Machine-learning estimates, not calculations

| Compound | Space group | Case | Theory | Result |
|---|---|---|---|---|
| 4H-SiC | - | chlorine incorporated on the carbon sublattice neighboring aluminum incorporated on the silicon sublattice | ML-HSE | binding energy of the complex (neutral pair from neutral constituents, positive = bound) 3.68 eV |
| wurtzite AlN | P63mc | Ca on Al's site next to Sn on Al's site | estimated HSE | binding energy of the complex (Ca_Al⁻ + Sn_Al⁺ → (Ca_Al-Sn_Al)⁰, positive = bound) 0.53 eV |
| zinc-blende CdTe | F-43m | Ag on Cd's site next to I on Te's site | ML-predicted HSE | binding energy of the complex (neutral pair from neutral constituents, positive = bound) 1.86 eV |
| α-Al₂O₃ | - | aluminum vacancy neighboring iron incorporated on the aluminum sublattice | ML-HSE | binding energy of the complex (neutral pair from neutral constituents, positive = bound) 1.02 eV |
| rock-salt MgO | - | antimony incorporated on the magnesium sublattice neighboring lithium incorporated on the magnesium sublattice | surrogate HSE | binding energy of the complex (Li_Mg⁻ + Sb_Mg³⁺ → (Li_Mg-Sb_Mg)²⁺, positive = bound) 1.36 eV |
| anatase (TiO₂) | - | molybdenum incorporated on the titanium sublattice neighboring hafnium incorporated on the titanium sublattice | ML-estimated HSE | binding energy of the complex (Hf_Ti⁰ + Mo_Ti⁺ → (Hf_Ti-Mo_Ti)⁺, positive = bound) -0.01 eV |
| cubic Y₂O₃ | - | zinc incorporated on the yttrium sublattice neighboring hafnium incorporated on the yttrium sublattice | ML-predicted HSE | binding energy of the complex (Hf_Y⁰ + Zn_Y³⁻ → (Hf_Y-Zn_Y)³⁻, positive = bound) 0.48 eV |
| c-Si | - | magnesium at a substitutional site neighboring silver at a substitutional site | surrogate HSE | binding energy of the complex (Ag_Si⁺ + Mg_Si⁰ → (Ag_Si-Mg_Si)⁺, positive = bound) 2.08 eV |